Machine-learning estimates, not calculations

| crystal | symmetry | system | functional | remark | transition level below conduction band (+1/-1) [eV] |
|---|---|---|---|---|---|
| monoclinic HfO2 | P21/c | P on Hf's site next to W on Hf's site | estimated HSE06 hybrid DFT | shallow levels aren't counted | 1.65 |